WMoSc<sub>4</sub>MgHf [Cm] by ML-r2SCAN → ΔH<sub>f</sub> 0.1 eV atom⁻¹
Pt<sub>2</sub>Fe<sub>3</sub>Al<sub>3</sub>Ti<sub>4</sub> [P-43n] by ML-r2SCAN → ΔH<sub>f</sub> -0.6 eV atom⁻¹
Sc3Pt2Mn [Cmmm] by ML-r2SCAN → ΔH<sub>f</sub> -0.9 eV atom⁻¹
BaSrMn2Co2N4 [Cmcm] by ML-r2SCAN → ΔH<sub>f</sub> -0.6 eV atom⁻¹
Sc<sub>6</sub>LiRbTe<sub>10</sub> [P-1] by ML-r2SCANh → ΔH<sub>f</sub> -1.5 eV atom⁻¹
Cu<sub>3</sub>MgSr<sub>2</sub>As<sub>4</sub> [P-4m2] by ML-r2SCAN → ΔH<sub>f</sub> -0.7 eV atom⁻¹
Cu<sub>4</sub>S<sub>2</sub>HI<sub>4</sub>Br [P3m1] by ML-HSE06+D3 → ΔH<sub>f</sub> -0.2 eV atom⁻¹
Cr<sub>2</sub>MnTeO<sub>8</sub> [P-1] by ML-r2SCAN+U → ΔH<sub>f</sub> -1.8 eV atom⁻¹
Ca4Ti3Ga2N3O3 [P4mm] by ML-r2SCAN → ΔH<sub>f</sub> -2.0 eV atom⁻¹
FeCu<sub>2</sub>YCa<sub>2</sub>O<sub>7</sub> [Ima2] by ML-r2SCAN+U → ΔH<sub>f</sub> -2.4 eV atom⁻¹
InCo<sub>4</sub>O<sub>8</sub> [P6/mmm] by ML-r2SCAN → ΔH<sub>f</sub> -1.2 eV atom⁻¹
La2IrAuGa [P21/m] by ML-r2SCAN → ΔH<sub>f</sub> -0.8 eV atom⁻¹